Approximate values: calculated results with some random noise added.

The approximate HSE06+SOC number for the CBO (In₀.₁₈₇₅Al₀.₆₂₅Ga₀.₁₈₇₅P − Al₀.₅₆₂₅Ga₀.₄₃₇₅As) of Al0.5625Ga0.4375As/In0.1875Al0.625Ga0.1875P on GaAs(110) is -0.38 eV.
This section concerns the GaN/Al₀.₃₇₅Ga₀.₆₂₅N interface (substrate: In₀.₁₂₅Al₀.₈₇₅N(0001)), whose CBO (Al₀.₃₇₅Ga₀.₆₂₅N − GaN) in approximate HSE06+SOC is about 0.1 eV.
The approximate HSE06+SOC value of the CBO (Al₀.₀₆₂₅Ga₀.₉₃₇₅As − In₀.₆₈₇₅Al₀.₃₁₂₅P) for the In₀.₆₈₇₅Al₀.₃₁₂₅P/Al₀.₀₆₂₅Ga₀.₉₃₇₅As interface (substrate: GaAs(001)) is about -0.46 eV.
The approximate dielectric-dependent hybrid+SOC CBO (CaZrO₃ − SrSn₀.₇₅Ge₀.₂₅O₃) for the SrSn₀.₇₅Ge₀.₂₅O₃/CaZrO₃ interface (substrate: SrTiO₃(001)) (remark: this method failed a lab check: barrier for electrons) is about 2.22 eV.
The approximate HSE06+SOC data give the CBO (GaAs₀.₉₃₇₅P₀.₀₆₂₅ − In₀.₃₇₅Ga₀.₆₂₅As₀.₆₂₅P₀.₃₇₅) for the In₀.₃₇₅Ga₀.₆₂₅As₀.₆₂₅P₀.₃₇₅/GaAs₀.₉₃₇₅P₀.₀₆₂₅ interface (substrate: GaAs₀.₉₃₇₅P₀.₀₆₂₅(001)) as about -0.20 eV.
Approximate HSE06+SOC predicts the CBO (In₀.₁₂₅Ga₀.₈₇₅As − Al₀.₃₇₅Ga₀.₆₂₅As) for the Al₀.₃₇₅Ga₀.₆₂₅As/In₀.₁₂₅Ga₀.₈₇₅As interface (substrate: GaAs(110)) to be -0.31 eV.
Turning to In0.3125Ga0.6875As0.375Sb0.625/In0.5Al0.4375Ga0.0625As0.4375Sb0.5625 on GaSb(001), the approximate HSE06+SOC CBO (In₀.₅Al₀.₄₃₇₅Ga₀.₀₆₂₅As₀.₄₃₇₅Sb₀.₅₆₂₅ − In₀.₃₁₂₅Ga₀.₆₈₇₅As₀.₃₇₅Sb₀.₆₂₅) amounts to about 0.30 eV.
In the case of the Si₀.₀₉₃₇₅Ge₀.₉₀₆₂₅/Si₀.₆₂₅Ge₀.₃₇₅ interface (substrate: Si₀.₀₉₃₇₅Ge₀.₉₀₆₂₅(001)), the CBO (Si₀.₆₂₅Ge₀.₃₇₅ − Si₀.₀₉₃₇₅Ge₀.₉₀₆₂₅) from approximate HSE06+SOC is -0.4 eV.
Note that the approximate HSE06+SOC CBO (In₀.₈₁₂₅Al₀.₁₈₇₅P₀.₆₂₅Sb₀.₃₇₅ − InAs) for InAs/In0.8125Al0.1875P0.625Sb0.375 on GaSb(001) is about 1.15 eV.
Approximate dielectric-dependent hybrid+SOC predicts the CBO (LaGaO₃ − K₀.₅Ag₀.₅TaO₃) for the K₀.₅Ag₀.₅TaO₃/LaGaO₃ interface (substrate: SrTiO₃(001)) (remark: this method failed a lab check: barrier for electrons) to be about 1.89 eV.
For the GaAs₀.₅₆₂₅P₀.₄₃₇₅/In₀.₂₅Ga₀.₇₅P interface (substrate: GaAs(001)), the CBO (In₀.₂₅Ga₀.₇₅P − GaAs₀.₅₆₂₅P₀.₄₃₇₅) expected from approximate HSE06+SOC is about 0.22 eV.
As for the In₀.₂₅Al₀.₁₂₅Ga₀.₆₂₅N/In₀.₃₁₂₅Al₀.₆₈₇₅N interface (substrate: Mg₀.₁₈₇₅Zn₀.₈₁₂₅O(101̄0)), the CBO (In₀.₃₁₂₅Al₀.₆₈₇₅N − In₀.₂₅Al₀.₁₂₅Ga₀.₆₂₅N) with approximate HSE06+SOC comes out at 0.34 eV.
System: the BaSnO₃/SrHfO₃ interface (substrate: LaInO₃(001)) (remark: this method failed a lab check: barrier for electrons); functional: approximate dielectric-dependent hybrid+SOC; CBO (SrHfO₃ − BaSnO₃): 3.46 eV.
